Surrogate-model predictions

ZrGe(001) on a SrTl(110) substrate
functional: surrogate r2SCAN+rVV10
work of separation: 1.4 J m⁻²

Cu(001) on MoB2(10−14) (rhombohedral MoB2 structure)
functional: surrogate r2SCAN+rVV10
remark: this method has passed no lab check, and failed one on pairs that react
work of separation: 3.2 J m⁻²

NdCd(110) on a Sr2GeSe4(010) substrate
functional: surrogate r2SCAN+rVV10
remark: this method failed a lab check: work of separation
work of separation: 1.3 J m⁻²

TmTl(111) on a CaGe2O5(010) substrate
functional: surrogate r2SCAN+rVV10
remark: this method failed a lab check: work of separation
work of separation: 2.1 J m⁻²

Fm-3m NbN(100) on Fm-3m DyH2(111)
functional: surrogate r2SCAN+rVV10
work of separation: 2.1 J m⁻²

YbSi2(10-11) on a CsCuO(110) substrate
functional: surrogate r2SCAN+rVV10
remark: this method failed a lab check: work of separation
work of separation: 0.4 J m⁻²

Al(111)–ZrN(001) interface
functional: surrogate r2SCAN+rVV10
remark: this method has passed no lab check, and failed one on pairs that react
work of separation: 1.8 J m⁻²

CrB4(100) on a Ni2Si(101) substrate
functional: surrogate r2SCAN+rVV10
work of separation: 4.5 J m⁻²